a-Zr0.48Si0.4Ge0.12O2 was studied in ML-r2SCAN+rVV10 (remark: a learned potential made the glass), where its energy of formation ΔE_f equals -3.12 eV/atom.

Within ML-r²SCAN, Hf4ZnC2Bi (P-6m2) is found to have a modulus of rigidity (G) of 73 GPa.

Within ML-r²SCAN, a-La0.46Al0.45Si0.06Ti0.03O1.545 (remark: a learned potential made the glass) is found to have a per-atom formation energy of -3.40 eV/atom.

Fe(110) on Sr-ended SrZrO3(010) (orthorhombic perovskite structure) was studied in ML-r2SCAN+rVV10 (remark: this method failed a lab check), where its ideal work of separation equals 1.25 J m⁻².

Within an ML model of a dielectric-dependent hybrid + spin-orbit coupling, the KTaO3/Ca0.5Pb0.5Hf0.5Ti0.5O3 interface grown on LSAT(001) (remark: this method failed a lab check) is found to have a conduction band offset of the second layer with respect to the first layer of 0.79 eV.

Within ML-r²SCAN, Bi2W2O9 (bismuth tungsten oxide) (P1) is found to have an ε_s of 42.2.

ZnSe/AlAs on InP(001) was studied in ML-HSE06 + spin-orbit coupling (remark: this method failed a lab check), where its conduction band offset of the second layer with respect to the first layer equals 0.17 eV.

Ti vacancy hopping in TiCu2O4 (titanium copper oxide) (I41/a) (ion charge: 2, path: the easiest) was studied in ML-HSE06 on a learned potential's paths, where its migration energy ΔE_m equals 2.24 eV.

The (Ce_N + N_Ce) defect complex in CeN2 (cerium nitride) (Fd-3m) (charge: 0) was studied in ML-r²SCAN, where its E_f (close antisite pair) equals 7.45 eV.

the Si0.625Ge0.34375Sn0.03125/Si0.46875Ge0.40625Sn0.125 interface grown on Si(001) was studied in ML-HSE06 + spin-orbit coupling (remark: this method failed a lab check), where its conduction band offset of the second layer with respect to the first layer equals 0.00 eV.

Ag2HgBr4 (P-42m) was studied in ML-r2SCAN and r2SCAN+rVV10, where its high-frequency dielectric constant ε_∞ equals 4.47.

LaAlAs2 (lanthanum aluminum arsenide) (Cmc21) was studied in ML-r²SCAN, where its modulus of rigidity (G) equals 36.0 GPa.

Within ML-HSE06 with spin-orbit coupling where it matters, averaged at 300 K, Tl2Zn4As3I5 (P63/mmc) (carriers: both) is found to have a HSE06 mean hole effective mass m_h* of 0.46 mₑ.

amorphous As48Sc28Mg24 oxide was studied in ML-r²SCAN (remark: a learned potential made the glass), where its per-atom formation energy equals -2.62 eV/atom.

Within ML-r2SCAN+rVV10 with HSE06 band edges, Pt3Sn(111) on SiC(110) (zinc blende structure) is found to have an electron injection barrier of 0.87 eV.

Within ML-r²SCAN, the (010) surface of Tm-Sc-Tl compound Tm2ScTl5 (Pbam) is found to have a workfunction of 3.78 eV.